Estimates from a network trained on simulations for known or invented materials (not simulated directly)

[ML-DFT-r2SCAN] GaN2Y (space group P63/mmc): crystal binding energy relative to isolated atoms = 5.28 eV atom⁻¹
[ML-r²SCAN with spin–orbit coupling] CsKO3Ti (space group P4/mmm): spin-splitting strength α in the conduction band = 0.0000 eV Å
[ML-r²SCAN+rVV10] C3H12Ag2Br2N6Te3 (space group P2/c): predicted Eg (direct) = 1.98 eV
[ML-DFT-r2SCAN] Li2PuRh2S6 (space group Cmc21): r²SCAN bandgap excluding SOC = 0.59 eV
[ML-r²SCAN with HSE06 band edges] cuprous sulfide (Cu2S) (space group P43212), magnesium-on-copper substitution (Mg_{Cu}), at the chemical potential limit most favorable to the defect (remark: further charges may be stable): formation energy (charge 0, Fermi level at VBM) = 2.18 eV
[ML-DFT-r2SCAN] Ag4AlGa4 (space group I4/mmm): plasmonic FOM (−Re ε/Im ε) at 633 nm = 1.27
[ML-DFT-r2SCAN] AgAuCu2 (space group P4/mmm): R at λ = 650 nm = 81.8 %
[ML-DFT-r2SCAN] Ca6CuF13O2V3 (space group P-1): maximum phonon frequency = 606 cm-1